Crystal & Space group & Functional & Remark & Glass limit of κ_lat [W/m·K] \\
\hline
Hf3RhPt2Ga3 & P-62m & ML-r2SCAN & probably metallic, and in good metals electrons carry most of the heat & 0.785 \\